amorphous LaGeON (34.2 at.% La, 6 at.% Ge, 52.6 at.% O and 7.2 at.% N); ML-HSE06 (remark: a learned potential made the glass); estimated bandgap energy with band tails included: 3.85 eV
amorphous tellurium aluminum tantalum oxide (Te0.78Al0.17Ta0.05O1.94); ML-r2SCAN (remark: a learned potential made the glass); estimated bandgap energy with band tails included: 2.48 eV
amorphous SiScON (34.1 at.% Si, 1.1 at.% Sc, 55.1 at.% O and 9.7 at.% N); ML-r2SCAN (remark: a learned potential made the glass); estimated bandgap energy with band tails included: 3.78 eV
amorphous Y44Al33Si23 oxynitride with 25% N; ML-r2SCAN (remark: a learned potential made the glass); estimated bandgap energy with band tails included: 3.38 eV
amorphous silicon magnesium titanium aluminum oxide (Mg/(Si+Mg+Ti+Al) = 0.32, Ti/(Si+Mg+Ti+Al) = 0.17, Al/(Si+Mg+Ti+Al) = 0.03); ML-HSE06 (remark: a learned potential made the glass); estimated bandgap energy with band tails included: 4.51 eV
amorphous Ga-As-Si (31 at.% As and 4 at.% Si, balance Ga); ML-r2SCAN+D3 (remark: a learned potential made the glass); estimated band gap E_g excluding band-tail states: 1.66 eV
amorphous Al70Ta24Si6 oxide; ML-HSE06 (remark: a learned potential made the glass); estimated bandgap energy with band tails included: 5.08 eV
amorphous Y58Si38Al4 oxynitride with 12% N; ML-HSE06 (remark: a learned potential made the glass); estimated bandgap energy with band tails included: 4.71 eV
amorphous As75La16Ti9 oxide; ML-r2SCAN (remark: a learned potential made the glass); estimated bandgap energy with band tails included: 3.24 eV
amorphous silicon scandium magnesium strontium oxide (Sc/(Si+Sc+Mg+Sr) = 0.31, Mg/(Si+Sc+Mg+Sr) = 0.19, Sr/(Si+Sc+Mg+Sr) = 0.08); ML-r2SCAN (remark: a learned potential made the glass); estimated bandgap energy with band tails included: 4.34 eV
amorphous SiAlON (24 at.% Si, 13.5 at.% Al, 50.6 at.% O and 11.9 at.% N); ML-r2SCAN (remark: a learned potential made the glass); estimated bandgap energy with band tails included: 3.87 eV
amorphous Te-Sb-Al-Se-Sn (20 at.% Sb, 19 at.% Al, 18 at.% Se and 16 at.% Sn, balance Te); ML-r2SCAN+D3 (remark: a learned potential made the glass); estimated band gap E_g excluding band-tail states: 1.37 eV
amorphous Se-Ge-Ga-Si (30 at.% Ge, 21 at.% Ga and 6 at.% Si, balance Se); ML-r2SCAN+D3 (remark: a learned potential made the glass); estimated band gap E_g excluding band-tail states: 1.55 eV
amorphous Si84Sc10La6 oxide; ML-HSE06 (remark: a learned potential made the glass); estimated bandgap energy with band tails included: 5.91 eV
amorphous silicon titanium scandium oxide (Ti/(Si+Ti+Sc) = 0.27, Sc/(Si+Ti+Sc) = 0.2); ML-HSE06 (remark: a learned potential made the glass); estimated bandgap energy with band tails included: 4.59 eV
amorphous Si53Sc29Al18 oxide; ML-r2SCAN (remark: a learned potential made the glass); estimated bandgap energy with band tails included: 4.30 eV
amorphous Se-As-S (32 at.% As and 10 at.% S, balance Se); ML-r2SCAN+D3 (remark: a learned potential made the glass); estimated band gap E_g excluding band-tail states: 1.69 eV
amorphous Te-As-Ge (19 at.% As and 16 at.% Ge, balance Te); ML-HSE06 (remark: a learned potential made the glass); estimated band gap E_g excluding band-tail states: 1.32 eV
amorphous Se-Ge-Si (17 at.% Ge and 8 at.% Si, balance Se); ML-r2SCAN+D3 (remark: a learned potential made the glass); estimated band gap E_g excluding band-tail states: 1.83 eV
amorphous S-As-Ge-Si (33 at.% As, 13 at.% Ge and 4 at.% Si, balance S); ML-HSE06 (remark: a learned potential made the glass); estimated band gap E_g excluding band-tail states: 2.50 eV
amorphous S-Se-Ge-As (31 at.% Se, 20 at.% Ge and 8 at.% As, balance S); ML-r2SCAN+D3 (remark: a learned potential made the glass); estimated band gap E_g excluding band-tail states: 2.12 eV
amorphous lanthanum yttrium silicon oxide (Y/(La+Y+Si) = 0.34, Si/(La+Y+Si) = 0.22); ML-r2SCAN (remark: a learned potential made the glass); estimated bandgap energy with band tails included: 4.22 eV
amorphous Pt95Y5 oxynitride with 35% N; ML-HSE06 (remark: a learned potential made the glass); estimated bandgap energy with band tails included: 2.76 eV
amorphous Te-Si-Sb-S (18 at.% Si, 14 at.% Sb and 8 at.% S, balance Te); ML-r2SCAN+D3 (remark: a learned potential made the glass); estimated band gap E_g excluding band-tail states: 1.26 eV
amorphous magnesium silicon oxide (Mg0.8Si0.2O1.2); ML-r2SCAN (remark: a learned potential made the glass); estimated bandgap energy with band tails included: 3.74 eV
amorphous Ta48Al35Si17 oxide; ML-r2SCAN (remark: a learned potential made the glass); estimated bandgap energy with band tails included: 3.74 eV
amorphous Mg59Si32Ti9 oxide; ML-HSE06 (remark: a learned potential made the glass); estimated bandgap energy with band tails included: 4.71 eV
amorphous Se-Te-Sb-As (24 at.% Te, 19 at.% Sb and 6 at.% As, balance Se); ML-r2SCAN+D3 (remark: a learned potential made the glass); estimated band gap E_g excluding band-tail states: 1.06 eV
amorphous As40Ga8S24Se28; ML-r2SCAN+D3 (remark: a learned potential made the glass); estimated band gap E_g excluding band-tail states: 1.66 eV
amorphous SiAlON (33 at.% Si, 5.4 at.% Al, 37 at.% O and 24.7 at.% N); ML-HSE06 (remark: a learned potential made the glass); estimated bandgap energy with band tails included: 4.67 eV
amorphous Te-S (11 at.% S, balance Te); ML-r2SCAN+D3 (remark: a learned potential made the glass); estimated band gap E_g excluding band-tail states: 0.85 eV
amorphous La60Si40 oxynitride with 24% N; ML-HSE06 (remark: a learned potential made the glass); estimated bandgap energy with band tails included: 4.16 eV